Estimates for ideal, clean interfaces

Zr(0001) on BeAl2O4(101) (olivine structure) by estimated r2SCAN+rVV10 (remark: this method failed a lab check: a work of adhesion's change between two substrates) → work of separation 2.27 J m⁻²
TiB2 (0001)/tetragonal GeO2 (101) by estimated r2SCAN+rVV10 (remark: this method failed a lab check: work of separation) → work of separation 5.58 J m⁻²
MoGe2 (100)/PdGe (011) by estimated r2SCAN+rVV10 → work of separation 2.42 J m⁻²
NbP (103)/HfTe2 (0001) by estimated r2SCAN+rVV10 → work of separation 0.44 J m⁻²
P63/mmc RhTe(10-10) on Pnma LaGaO3(001) by estimated r2SCAN+rVV10 (remark: this method failed a lab check: work of separation) → work of separation 0.43 J m⁻²
Pmc21 ScAlN2(010) [wurtzite (10-10)] on F-43m ZnSe(110) by estimated r2SCAN+rVV10 → work of separation 1.02 J m⁻²
HfS2 (0001)/Be2C (111) by estimated r2SCAN+rVV10 → work of separation 0.57 J m⁻²
GaAs (111)A/Ge (111) by estimated r2SCAN+rVV10 → work of separation 1.5 J m⁻²